Neural-network predictions for possibly hypothetical materials (not first-principles results)

Crystal, Functional, Intergranular segregation free energy [eV]
O in the Ti matrix (T = 800 K), ML-DFT-r2SCAN, -0.07
Os in the Mo matrix (T = 750 K), ML-DFT-r2SCAN, -0.87